Machine-learning estimates, not calculations

[estimated r2SCAN+rVV10] tetragonal TaTe4(110) deposited on fcc Cu(100): work of separation = 1.39 J/m²
[estimated r2SCAN+rVV10] Pm-3m YMg(110) on F-43m SiC(110) (remark: this method failed a lab check: work of separation): work of separation = 3.23 J/m²
[estimated r2SCAN+rVV10] orthorhombic PtSi(100) deposited on trigonal Mg3Nb6O11(0001) (remark: this method failed a lab check: work of separation): work of separation = 1.84 J/m²
[estimated r2SCAN+rVV10] δ-NbN(100) deposited on orthorhombic V6Si5(110): work of separation = 2.69 J/m²
[estimated r2SCAN+rVV10] δ-NbN(100) deposited on tetragonal BiOCl(001) (remark: this method failed a lab check: work of separation): work of separation = 0.61 J/m²
[estimated r2SCAN+rVV10] orthorhombic SrRuO3(010) deposited on hexagonal Zr5Ge3(10-10): work of separation = 4.83 J/m²
[estimated r2SCAN+rVV10] tetragonal Ni2B(110) deposited on cubic Ir(111): work of separation = 4.63 J/m²
[estimated r2SCAN+rVV10] orthorhombic PdGe(011) deposited on orthorhombic TaVO5(100) (remark: this method failed a lab check: work of separation): work of separation = 0.58 J/m²
[estimated r2SCAN+rVV10] tetragonal TeO2(110) deposited on monoclinic LuTaO4(010): work of separation = 0.68 J/m²
[estimated r2SCAN+rVV10] cubic TmAu(110) deposited on cubic PtAl(110): work of separation = 3.2 J/m²
[estimated r2SCAN+rVV10] hexagonal Cd(10-11) deposited on β-W(111): work of separation = 3.18 J/m²
[estimated r2SCAN+rVV10] orthorhombic HfSi2(010) deposited on cubic GeTe(100) (remark: this method failed a lab check: work of separation): work of separation = 1.89 J/m²
[estimated r2SCAN+rVV10] film of Y(0001) on α-MoB-type WB(112) (remark: this method has passed no lab check, and failed one on pairs that react): work of separation = 3.69 J/m²
[estimated r2SCAN+rVV10] fcc Pb(100) deposited on C15 LuIr2(100): work of separation = 2.22 J/m²
[estimated r2SCAN+rVV10] L21 Co2FeAl(111) deposited on fcc Pb(100): work of separation = 2.4 J/m²
[estimated r2SCAN+rVV10] I4/mcm Nb5Ge3(101) on P42/mnm TaO2(101): work of separation = 2.95 J/m²
[estimated r2SCAN+rVV10] rhombohedral Sb(01-15) deposited on hexagonal TaSi2(10-11): work of separation = 1.49 J/m²
[estimated r2SCAN+rVV10] perovskite Ti3AlC(100) deposited on cubic Mo3Si(100): work of separation = 3.86 J/m²
[estimated r2SCAN+rVV10] orthorhombic SrSn(111) deposited on tetragonal CuInS2(110) (remark: this method failed a lab check: work of separation): work of separation = 1.28 J/m²
[estimated r2SCAN+rVV10] defect chalcopyrite ZnAl2Te4(100) deposited on cubic TiCoSb(110): work of separation = 1.01 J/m²
[estimated r2SCAN+rVV10] hexagonal CuScO2(11-20) deposited on orthorhombic Sr3Sn2O7(100): work of separation = 1.57 J/m²
[estimated r2SCAN+rVV10] bcc Mo(110) deposited on bcc Cs(100): work of separation = 1.08 J/m²
[estimated r2SCAN+rVV10] trigonal IrGe4(10-10) deposited on rhombohedral LaCuO2(01-12) (remark: this method failed a lab check: work of separation): work of separation = 1.1 J/m²
[estimated r2SCAN+rVV10] tetragonal La2O2Te(102) deposited on cubic NaCl(100): work of separation = 0.6 J/m²
[estimated r2SCAN+rVV10] Pnma IrGe(001) on P-6m2 WN(10-10): work of separation = 1.35 J/m²
[estimated r2SCAN+rVV10] Fm-3m LaS(100) on Fm-3m GeTe(100) (remark: this method failed a lab check: work of separation): work of separation = 1.39 J/m²
[estimated r2SCAN+rVV10] I-42d ZnGeP2(100) on P2/c NiWO4(120): work of separation = 0.91 J/m²
[estimated r2SCAN+rVV10] orthorhombic CaAg(010) deposited on orthorhombic Fe3C(110): work of separation = 2.15 J/m²
[estimated r2SCAN+rVV10] film of Sr(001) on rhenium diboride-type ReB2(10−10) (remark: this method has passed no lab check, and failed one on pairs that react): work of separation = 2.35 J/m²
[estimated r2SCAN+rVV10] trigonal SrMg2Bi2(0001) deposited on cubic Na2S(111): work of separation = 1.04 J/m²
[estimated r2SCAN+rVV10] cubic LaPb3(110) deposited on orthorhombic Ni2Ge(100): work of separation = 1.98 J/m²
[estimated r2SCAN+rVV10] cubic Nb3Sn(110) deposited on cubic ScPdSb(110) (remark: this method failed a lab check: work of separation): work of separation = 3.03 J/m²